Learned estimates of DFT results for known or invented materials (not first-principles results)

At the ML-r²SCAN level, V3MoRu (P-4m2) shows an electron-phonon resistivity at 300 K of 9.9 μΩ cm.
According to ML-GGA-PBEsol, LiCo3Ni4Ge14 (R3) has an electron-phonon resistivity at 300 K of 30.8 μΩ cm.
At the ML-r²SCAN level, MgCu3Zn3 (I-43m) shows an electron-phonon resistivity at 300 K of 6.3 μΩ cm.
At the ML-GGA-PBEsol level, Pd4Ge (P-421c) shows an electron-phonon resistivity at 300 K of 23.2 μΩ cm.
At the ML-r²SCAN level, FeSi2 (iron disilicide) (Fm-3m) shows an electron-phonon resistivity at 300 K of 25.0 μΩ cm.
At the ML-r²SCAN level, V2Ru5Ir (Pmm2) shows an electron-phonon resistivity at 300 K of 24.3 μΩ cm.
At the ML-PBEsol + SOC level, Zn10NiSb2Ir2Pt2 (Fmmm) shows an electron-phonon resistivity at 300 K of 32.4 μΩ cm.
According to ML-GGA-PBEsol, La5Ge3 (P63/mcm) has an electron-phonon resistivity at 300 K of 228 μΩ cm.
At the ML-r²SCAN level, AlSi3 (Imma) shows an electron-phonon resistivity at 300 K of 19.8 μΩ cm.
According to ML-r²SCAN, Ti3BeC3 (P21/c) has an electron-phonon resistivity at 300 K of 21.8 μΩ cm.
According to ML-r²SCAN, Ti3Fe (Pm-3n) has an electron-phonon resistivity at 300 K of 101 μΩ cm.
At the ML-GGA-PBEsol level, Mg2PdBi (Pmma) shows an electron-phonon resistivity at 300 K of 18.1 μΩ cm.
According to ML-r²SCAN, FeRh2Cu (P4/mmm) has an electron-phonon resistivity at 300 K of 8.6 μΩ cm.
According to ML-PBEsol + SOC, TiRh8 (I4/mmm) has an electron-phonon resistivity at 300 K of 18.3 μΩ cm.
According to ML-r²SCAN, YNb2C2 (R-3m) has an electron-phonon resistivity at 300 K of 25.6 μΩ cm.
According to ML-r²SCAN, Ca2Mg12ZrSn4Pd (C2/m) has an electron-phonon resistivity at 300 K of 44.3 μΩ cm.